Machine-learning estimates, not calculations

crystal; functional; work of separation [J/m²]
tetragonal K2PtCl4(100)/tetragonal TlSe(100) junction; ML-estimated r²SCAN+rVV10; 0.2
orthorhombic MoO3(100)/cubic NbRuSb(110) junction; ML-estimated r²SCAN+rVV10; 2.05